In place of calculations or measurements, all entries below give a machine-learned model's estimate of what the named method would yield. Some random noise has been added.

In ML-predicted HSE06, the interstitial-to-cluster binding energy associated with the Pd_i defect trapped by a vacancy whose nearest neighbours include four Al in Ge (Fd-3m) (remark: all defects neutral) is about 3.15 eV.
Next is one S atom in an interstitial position adjacent to Ag substituting for Si in SiGe, ordered as zinc blende (the real alloy is random), where ML-predicted HSE06 puts the binding energy (neutral pair relative to its separate neutral parts, positive if bound) at 1.36 eV.
According to ML-predicted HSE06, the binding energy of the added interstitial for a complex of one vacancy and three Te on adjoining lattice sites in silicon after capturing Cr at an interstitial site (remark: all defects neutral) equals 1.4 eV.
The entry for the 1NN complex of a vacant Ge site with the Zn interstitial in SiGe, ordered as zinc blende (the real alloy is random) records the ML-predicted HSE06 pairing energy (isolated neutral defects minus neutral pair, positive if bound) as 3.9 eV.
Within the ML-predicted HSE06 approximation, the neutral binding energy (referenced to the two isolated neutral defects, positive if pairing is favoured) for an extra Al atom between lattice sites in the first coordination shell of Ba at a site normally held by Ge in germanium takes the value about 2.59 eV.
Density functional theory with ML-predicted HSE06 puts the pair dissociation energy (energy needed to split the neutral pair into isolated neutral defects) for SiGe with the C-on-Si substitution sitting right next to the B-on-Si substitution at -0.3 eV.
In ML-predicted HSE06, the complex binding energy (sum of the two neutral formation energies minus that of the neutral pair) associated with the nearest-neighbour configuration of Na substituting for Ge and an interstitial Li atom in SiGe is about 1.9 eV.
When a complex of the Fe-on-Si substitution and vanadium at a site normally held by Si at nearest-neighbour separation in SiGe (F-43m) (remark: all defects neutral) is treated with ML-predicted HSE06, the binding energy is 1.6 eV.
Modelling the nearest-neighbour pair of Se on the Ge sublattice and interstitial Mn in SiGe (F-43m) with ML-predicted HSE06, one finds that the neutral-state binding energy is 0.9 eV.
For reference, the ML-predicted HSE06 neutral-pair binding energy for substitutional Bi on the Ge site and the Ge monovacancy side by side in Ge is about 1.7 eV.
If you need the binding energy (drop in energy from two distant neutral defects to one neutral pair) for the first-neighbour pair formed by the V_Ge defect and the Mn interstitial in SiGe (F-43m), ML-predicted HSE06 gives 3.3 eV.
